compound & symmetry & system & theory & result \\
\hline
PdBi₂ contact on 3C-SiC(001) & - & - & ML-r2SCAN & energy per unit interface area 1.47 J m-2 \\
strontium indium rhodium oxide Sr₂InRh₃O₈ & R3m & T = 300 K & ML-r2SCAN & monoisotopic lattice thermal conductivity 3.17 W/(m·K) \\